Output of a DFT surrogate for possibly hypothetical materials (not first-principles results)

We ran ML-r2SCAN+rVV10 on Cr(110)/Mo-terminated A15-structured Mo3Si(001) (remark: this method failed a lab check) and found that its work of separation (WoS) is 4.02 J m⁻².
We ran ML-r2SCAN+rVV10 on Co(0001)/rock salt-structured VC(110) (remark: this method failed a lab check) and found that its work of separation (WoS) is 4.72 J m⁻².
We ran ML-r2SCAN+rVV10 on Ag(001)/rock salt-structured NaCl(110) (remark: this method failed a lab check) and found that its work of separation (WoS) is 0.46 J m⁻².
When Sc(0001) on MoSi2(001) (molybdenum disilicide structure) is calculated with ML-r2SCAN+rVV10 (remark: this method failed a lab check), the work of separation (WoS) is 4.04 J m⁻².
We ran ML-r2SCAN+rVV10 on Os(0001)/CrB-structured TaB(111) (remark: this method failed a lab check) and found that its work of separation (WoS) is 5.47 J m⁻².
We ran ML-r2SCAN+rVV10 on Ga(010)/zircon-structured HfSiO4(100) (remark: this method failed a lab check) and found that its work of separation (WoS) is 0.75 J m⁻².
When Ga(010)/matlockite-structured BiOCl(001) is calculated with ML-r2SCAN+rVV10 (remark: this method failed a lab check), the work of separation (WoS) is 0.30 J m⁻².
When Na(110)/K-terminated cubic perovskite-structured KMgF3(001) is calculated with ML-r2SCAN+rVV10 (remark: this method failed a lab check), the work of separation (WoS) is 0.19 J m⁻².
We ran ML-r2SCAN+rVV10 on Al3Sc(111)/Hf-terminated orthorhombic perovskite-structured SrHfO3(101) (remark: this method failed a lab check) and found that its work of separation (WoS) is 1.35 J m⁻².
When CuZn(110)/rock salt-structured MgO(001) is calculated with ML-r2SCAN+rVV10 (remark: this method failed a lab check), the work of separation (WoS) is 0.61 J m⁻².
When Ba(110)/Sr-terminated orthorhombic perovskite-structured SrHfO3(101) is calculated with ML-r2SCAN+rVV10 (remark: this method failed a lab check), the work of separation (WoS) is 0.88 J m⁻².
When W(110)/delafossite-structured PtCoO2(01−12) is calculated with ML-r2SCAN+rVV10 (remark: this method failed a lab check), the work of separation (WoS) is 3.68 J m⁻².
When Zn(0001)/spinel-structured MgGa2O4(001) is calculated with ML-r2SCAN+rVV10 (remark: this method failed a lab check), the work of separation (WoS) is 0.54 J m⁻².
When Pt(111)/TiO2(101) (anatase type) is calculated with ML-r2SCAN+rVV10 (remark: this method failed a lab check), the work of separation (WoS) is 0.83 J m⁻².
We ran ML-r2SCAN+rVV10 on Be(0001)/ZrO2(−111) (baddeleyite type) (remark: this method failed a lab check) and found that its work of separation (WoS) is 1.13 J m⁻².
When Sn(100)/O-terminated delafossite-structured PdCoO2(0001) is calculated with ML-r2SCAN+rVV10 (remark: this method failed a lab check), the work of separation (WoS) is 2.32 J m⁻².
We ran ML-r2SCAN+rVV10 on Ir(001)/Ga-terminated 211 MAX-structured Ti2GaC(0001) (remark: this method failed a lab check) and found that its work of separation (WoS) is 5.07 J m⁻².
When Tl(0001)/spinel-structured ZnAl2O4(001) is calculated with ML-r2SCAN+rVV10 (remark: this method failed a lab check), the work of separation (WoS) is 0.49 J m⁻².
When NiAl(110)/trigonal boria-structured B2O3(01−11) is calculated with ML-r2SCAN+rVV10 (remark: this method failed a lab check), the work of separation (WoS) is 0.27 J m⁻².
When Pb(111) on TiO2(001) (brookite structure) is calculated with ML-r2SCAN+rVV10 (remark: this method failed a lab check), the work of separation (WoS) is 0.46 J m⁻².
We ran ML-r2SCAN+rVV10 on Tl(0001)/V-terminated A15-structured V3Si(111) (remark: this method failed a lab check) and found that its work of separation (WoS) is 1.93 J m⁻².
We ran ML-r2SCAN+rVV10 on Ga(010)/rutile-structured SnO2(110) (remark: this method failed a lab check) and found that its work of separation (WoS) is 1.62 J m⁻².
When Ni(111)/fluorite-structured CeO2(110) is calculated with ML-r2SCAN+rVV10 (remark: this method failed a lab check), the work of separation (WoS) is 1.75 J m⁻².
When TiN(001)/ZrO2(111) (baddeleyite type) is calculated with ML-r2SCAN+rVV10 (remark: this method failed a lab check), the work of separation (WoS) is 1.09 J m⁻².
When Ga(010) on Ti-ended Ti2SC(0001) (211 MAX structure) is calculated with ML-r2SCAN+rVV10 (remark: this method failed a lab check), the work of separation (WoS) is 3.60 J m⁻².
When Re(0001)/cubic perovskite-structured KMgF3(110) is calculated with ML-r2SCAN+rVV10 (remark: this method failed a lab check), the work of separation (WoS) is 0.64 J m⁻².
We ran ML-r2SCAN+rVV10 on AgMg(110) on Li2SiO3(100) (lithium metasilicate structure) (remark: this method failed a lab check) and found that its work of separation (WoS) is 0.47 J m⁻².
We ran ML-r2SCAN+rVV10 on Na(110) on SrVO3(110) (cubic perovskite structure) (remark: this method failed a lab check) and found that its work of separation (WoS) is 1.00 J m⁻².
We ran ML-r2SCAN+rVV10 on Na(110) on MoSi-ended Mo5Si3(110) (W5Si3 structure) (remark: this method failed a lab check) and found that its work of separation (WoS) is 1.43 J m⁻².
We ran ML-r2SCAN+rVV10 on Ta(110)/rutile-structured IrO2(100) (remark: this method failed a lab check) and found that its work of separation (WoS) is 5.78 J m⁻².
We ran ML-r2SCAN+rVV10 on Re(0001)/TiSi2(111) (C54 type) (remark: this method failed a lab check) and found that its work of separation (WoS) is 4.11 J m⁻².
When CuAu(101)/MnP-structured PtSi(011) is calculated with ML-r2SCAN+rVV10 (remark: this method failed a lab check), the work of separation (WoS) is 2.41 J m⁻².